Crystal	Symmetry	System	Functional	Remark	Result
C$_{29}$H$_{28}$O$_4$	I-4, tetragonal	-	ML-r²SCAN+rVV10	-	E$_{form}$ -0.12 eV/atom
ordered Ti$_{0.8}$Zr$_{0.2}$Ru	R-3m, rhombohedral	-	ML-r²SCAN, quasi-harmonic to first order	-	r2SCAN-calculated average linear thermal expansivity at T = 300 K 6.7 10⁻⁶/K
melt-quenched amorphous SiO$_x$N$_y$ (O:N = 92:8)	-	-	ML-r²SCAN+rVV10	a learned potential made the glass	mass density (ρ) 2.30 g cm⁻³
CaInGaSe$_4$	Pna2$_1$, orthorhombic	$\mathrm{Ir_{Ga}}$ defect	ML-HSE06	further charges may be stable	(+1/0) charge transition level above the VBM 0.90 eV
Mg$_4$Bi$_3$PAu$_{20}$(001)	Immm, orthorhombic	-	ML-r²SCAN	-	electron work function 4.54 eV
ZrV$_2$Se$_4$	Cm, monoclinic	-	ML-HSE06	-	predicted band gap 1.11 eV
Ga$_5$Bi$_4$Se	I4/m, tetragonal	neutral $\mathrm{Vac_{Se}}$ defect, Se-rich regime	ML-r²SCAN+rVV10	-	E$_f$ 1.82 eV
amorphous SiO$_2$/HfO$_2$ with a mixed-oxide dipole layer (75% Mg, 25% V)	-	-	ML-r²SCAN	a learned potential made the glass; this method failed a lab check; the HfO2 is largely crystalline	ΔV$_{th}$ -0.272 V
AgTe$_2$Se$_3$	Immm, orthorhombic	-	ML-r²SCAN+rVV10	without LO-TO splitting	highest phonon wavenumber at q = 0 (without LO–TO splitting) 167 cm⁻¹
melt-quenched amorphous As$_{19}$S$_{10}$Si$_{37}$Te$_{34}$	-	-	ML-r²SCAN+rVV10	a learned potential made the glass	E 25.4 GPa
Na$_7$Ti$_9$O$_{18}$(001)	P-1, triclinic	-	ML-r²SCAN+U+rVV10	-	ionization energy 2.17 eV
Ni$_3$Sb/silicon(110) Schottky junction	-	-	ML-r²SCAN with HSE06 band edges	this method failed a lab check	n-type SBH 0.52 eV
melt-quenched amorphous Al$_{0.5}$Nb$_{0.37}$Si$_{0.13}$O$_{1.935}$	-	-	ML-r²SCAN+rVV10	a learned potential made the glass	formation energy -3.01 eV/atom
film of Cu$_3$Au(111) on Sr-terminated orthorhombic perovskite-structured strontium zirconate (010)	-	-	ML-r²SCAN+rVV10 with HSE06 band edges	-	n-type SBH 2.26 eV
Ge4Ir4S5O15	I4/m	-	ML-r²SCAN+rVV10	-	predicted band gap 1.29 eV
La$_2$Mn$_3$SbTeO$_{11}$	R3m, rhombohedral	-	ML-HSE06	-	ion-clamped dielectric constant 4.30
BaZn$_4$Sc$_2$O$_8$	P2/m, monoclinic	-	ML-r²SCAN+U and HSE06	-	ion-clamped dielectric constant 3.86
ZnAs2O4	P21/c	Li on Zn's site	ML-DD-RSH-CAM	further charges may be stable	(0/-1) charge transition level above the VBM 1.69 eV
amorphous Y55Si29Nb16 oxide	-	-	ML-r²SCAN+rVV10	a learned potential made the glass	mass density (ρ) 4.48 g cm⁻³
Mn$_3$TiO$_6$	P2$_1$/m, monoclinic	-	ML-r²SCAN	-	bulk elastic modulus 153 GPa
BaAlS2	P4/nmm	(100) surface	ML-r²SCAN	-	electron work function 2.84 eV
CaAgP	P63/mmc	neutral P vacancy, P-rich	ML-r²SCAN	-	E$_f$ 3.03 eV
Sc2Mo3O12	Pbcn	Mg on Sc's site	ML-r²SCAN with HSE06 band edges	further charges may be stable	(0/-1) charge transition level above the VBM 1.25 eV
KMoS3F	Cm	-	ML-r²SCAN	-	bulk elastic modulus 20.3 GPa